Compound; Space group; Case; Theory; Remark; Result
NiRb2O2; I4/mmm, No. 139; -; ML-HSE06; -; electronic permittivity 2.75
SnAg2Te2Se; Cmc2_1, No. 36; Pr substituting for Sn (Pr_Sn), growth conditions most conducive to defect formation; ML-r2SCAN+rVV10 with HSE06 band edges; further charges may be stable; formation energy with Fermi level in mid gap 1.69 eV
amorphous Si0.8Ga0.2O1.9/InSb stack; -; -; ML-r2SCAN with hybrid band edges; "a learned potential made the glass; this method failed a lab check"; electron barrier 3.99 eV
BiCo4In2Cr6TlS18; P-1, No. 2; -; ML-r2SCAN and HSE06; -; electronic permittivity 9.1
Ba2PN3; Cmce, No. 64; P-site vacancy (V_P), growth conditions most conducive to defect formation; ML-r2SCAN with HSE06 band edges; further charges may be stable; formation energy with Fermi level in mid gap 3.58 eV
two-layer GeBi2S4; -; -; ML-r2SCAN+rVV10; this method failed a lab check; work of separation 0.285 J/m²
interface of AlAs0.8125P0.1875 with Zn0.6875Mg0.3125Se grown on GaAs(001); -; -; ML-HSE06 with spin–orbit coupling; this method failed a lab check; electron barrier from the first layer into the second -0.03 eV
TiAl(101)/α-cristobalite-type SiO2(101) interface; -; -; ML-r2SCAN+rVV10 with HSE06 band edges; -; electron barrier 3.28 eV
AlN(000-1) with a Zr5Pb3 overlayer; -; -; ML-r2SCAN with HSE06 band edges; this method failed a lab check; electron barrier 2.15 eV
Mo2Sr5O12; C2, No. 5; (10-1) face; ML-r2SCAN+U+rVV10; -; surface energy 0.82 J/m²
TbFeO3; R-3; -; ML-r2SCAN+U; without LO-TO splitting; highest zone-center phonon 636 cm⁻¹
ZnCo31O32; Pm-3m, No. 221; -; ML-r2SCAN; -; mean linear thermal expansion at 300 K 8.6 ppm/K
Bi3V3O11; Pn-3; -; ML-r2SCAN; without LO-TO splitting; highest zone-center phonon 837 cm⁻¹
CsHg8As15; Cm; -; ML-r2SCAN+rVV10; -; formation energy 0.01 eV per atom
a-Ti0.6Te0.21Sr0.1Zr0.09Ox; -; -; ML-r2SCAN with HSE06's shift; "a learned potential made the glass; this method failed a lab check"; estimated Tauc gap 3.84 eV
orthorhombic CaTiO3(010)/C-type Dy2O3(110) heterojunction; -; -; ML-r2SCAN+rVV10 with HSE06 band edges; 4f levels left out; valence offset (film less substrate) 0.10 eV
a-Ge0.62Y0.36La0.02Ox; -; -; ML-r2SCAN; a learned potential made the glass; static dielectric constant 11.9
a-PCaBOx (P:Ca:B = 86:8:6); -; -; ML-r2SCAN+rVV10; a learned potential made the glass; density 2.56 g/cm³
CaGa4Fe2; Cmmm; -; ML-r2SCAN; -; estimated band gap 0.00 eV
CuAu(101)/Al-terminated LiAlO2(101) interface; -; -; ML-r2SCAN+rVV10; this method failed a lab check; work of separation 1.16 J/m²
Au6Cs4Se5; P31m, No. 157; -; ML-HSE06; -; electronic permittivity 4.41
a-W–Si–B (2 at.% W, 89 at.% Si and 9 at.% B); -; -; ML-r2SCAN; a learned potential made the glass; formation energy 0.28 eV/atom
AlN(0001) with a TiH2 overlayer; -; -; ML-r2SCAN with HSE06 band edges; this method failed a lab check; electron barrier 1.96 eV
La2HfZrSi6Cl2; Cmmm; -; ML-r2SCAN; -; bulk modulus 83 GPa
amorphous Sn38As35Si27 oxide; -; -; ML-r2SCAN+rVV10; a learned potential made the glass; formation energy -1.96 eV/atom
GeRu2O6; P4_2/mnm, No. 136; (110) face; an ML model of the study of adsorption in HSE06 (starting from r2SCAN+rVV10's structures); -; adsorption energy of C by HSE06 3.14 eV
ZnBa2N2; I4/mmm, No. 139; Cu interstitial (Cu_i); ML-HSE06; further charges may be stable; transition level above valence band (+1/0) 1.22 eV
anhydrous magnesium sulfate (MgSO4); Pnma, No. 62; Co substituting for Mg (Co_Mg), growth conditions most conducive to defect formation; ML-r2SCAN with HSE06 band edges; further charges may be stable; formation energy with Fermi level in mid gap 0.26 eV
Au6AlS2; P21/m; -; ML-r2SCAN; -; formation energy -0.21 eV per atom
largely disordered SrTa/amorphous ZrO2; -; -; ML-r2SCAN; a learned potential made the glass; unrelaxed work of separation 3.72 J/m²
barium zinc oxide (BaZnO2); Pna2_1, No. 33; (110) face, from the bulk band edges; ML-r2SCAN; -; ionization energy 3.80 eV
a-Mg0.68Al0.26Ta0.06Ox; -; -; an ML model of a learned potential; -; density 3.50 g/cm³